Estimates, from a fitted model

# ML-estimated mean atomic volume [Å³/atom]; ML-estimated enthalpy of formation [eV/atom]
hafnium plutonium molybdenum chloride Hf5PuMoCl, 21.4, -0.51
ThCuNi2 intermetallic, 16.09, -0.35
UNi (Pnma), 17.63, -0.21
zirconium uranium selenide Zr0.96U0.04Se3, 23.8, -1.30
Np3K2OF12, 15.07, -3.79
UCo2Sb2, 18.74, -0.42
UFe2Sb2, 19.31, -0.37
potassium uranium copper oxide K2U3CuO11, 15.49, -2.89
UC2Rh3, 13.05, -0.34
potassium uranium telluride KU2Te6, 32.7, -0.95
PuBrS (P4/nmm), 25.5, -2.14
K2USiO6, 15.72, -3.02
PuAlP2H2O8, 11.47, -2.63
Np2SbN2, 18.82, -1.40
RbPuP2O7, 15.07, -2.91
thorium magnesium tin sulfide Th3Mg4Sn2S14, 22.3, -1.60